* LiCu2H3S2O10 in C2/c: ML-r2SCAN incompressibility 62 GPa
* aluminum(110) (Fm-3m)/tin tungstate (010) (Pnna): ML-r2SCAN+rVV10 (remark: this method failed a lab check) work of separation 0.69 J/m2
* Ga2CaLa2 in P4/mbm: ML-r2SCAN ħω_p 2.32 eV
* ScLuSb10O28 in P-1: ML-r2SCAN estimated band gap 1.92 eV
* PbPtTi6 in Pm-3: ML-r2SCAN estimated band gap 0.00 eV
* Hg3Cd3Zn2Se6S2 in R3m, temperature: 300: ML-r2SCAN+rVV10 isotopically pure average lattice thermal conductivity at 300 K (r2SCAN, BTE) 0.82 W/mK
* IrAsS(010) surface in Pca21: ML-r2SCAN+rVV10 E_vac − E_VBM 5.65 eV
* Pt17Ge9 in Amm2, neutral Pt vacancy, μ_Pt at the Pt-rich limit: ML-r2SCAN ΔEf 0.01 eV
* non-crystalline Si30.9Ta4.2O50N14.9: an ML model of a learned potential density ρ 3.14 g cm⁻³
* InTaZr2N2 in P63/mmc: ML-r2SCAN G-modulus 111 GPa
* Sb2S3 in P21/c, (010) surface: ML-r2SCAN+rVV10 E_vac − E_VBM 5.86 eV
* ScAuDyTe2Se in Cmcm, Au diffusing interstitially, ion charge: 1, path: the easiest: ML-r2SCAN+rVV10 on a learned potential's paths migration energy 0.37 eV